crystal & space group & system & theory & remark & result \\
\hline
In$_2$S$_5$ & P2$_1$/c, monoclinic & indium on the sulfur site, in the growth that favours it most & ML-r2SCAN with HSE06 band edges & further charges may be stable & defect formation energy at mid-gap 1.34 eV \\
MgCd$_2$Se$_3$ & Imm2, orthorhombic & native cadmium interstitial, in the growth that favours it most & ML-r2SCAN+rVV10 with HSE06 band edges & further charges may be stable & defect formation energy at mid-gap 0.98 eV \\
K$_6$Ge$_2$O$_7$ & P2$_1$/c, monoclinic & nitrogen incorporated on the oxygen sublattice, in the growth that favours it most & ML-r2SCAN with HSE06 band edges & further charges may be stable & defect formation energy at mid-gap 1.93 eV \\
IrSbTe & P2$_1$3, cubic & selenium incorporated on the tellurium sublattice, in the growth that favours it most & ML-r2SCAN with HSE06 band edges & further charges may be stable & defect formation energy at mid-gap 0.14 eV \\
Al$_4$C$_2$SeS & I-4, tetragonal & beryllium incorporated on the aluminum sublattice, in the growth that favours it most & ML-r2SCAN with HSE06 band edges & further charges may be stable & defect formation energy at mid-gap 2.05 eV \\
Mg$_2$Cd$_2$PSe$_3$S$_2$ & P-1, triclinic & iridium incorporated on the cadmium sublattice, in the growth that favours it most & ML-r2SCAN+rVV10 with HSE06 band edges & further charges may be stable & defect formation energy at mid-gap 2.59 eV \\
Ba$_2$B$_4$Se$_{13}$ & P2$_1$/c, monoclinic & arsenic incorporated on the selenium sublattice, in the growth that favours it most & ML-r2SCAN with HSE06 band edges & further charges may be stable & defect formation energy at mid-gap 0.96 eV \\
La$_4$Al$_2$O$_9$ & P2$_1$/c, monoclinic & magnesium incorporated on the aluminum sublattice, in the growth that favours it most & ML-r2SCAN with HSE06 band edges & further charges may be stable & defect formation energy at mid-gap -0.01 eV \\
Mg$_2$Zn$_3$SeS$_4$ & I-4m2, tetragonal & nitrogen incorporated on the sulfur sublattice, in the growth that favours it most & ML-r2SCAN with HSE06 band edges & further charges may be stable & defect formation energy at mid-gap 1.63 eV \\
Ir$_4$GeO$_8$ & C2/m, monoclinic & iron at an interstitial site & an ML model of the study of a defect (r2SCAN, against HSE06's band edges, with one trapped carrier's self-interaction removed) & further charges may be stable & E$_{form}$ (mid-gap Fermi level, growth conditions favoring the defect) 3.94 eV \\
chalcopyrite magnesium germanium phosphide & - & antimony incorporated on the germanium sublattice & an ML model of the study of a defect (r2SCAN, against HSE06's band edges) & further charges may be stable & E$_{form}$ (mid-gap Fermi level, growth conditions favoring the defect) 1.10 eV \\
AuCrGeSe$_3$ & Cmcm, orthorhombic & nitrogen incorporated on the selenium sublattice, in the growth that favours it most & ML-r2SCAN+rVV10 with HSE06 band edges & further charges may be stable & defect formation energy at mid-gap 2.27 eV \\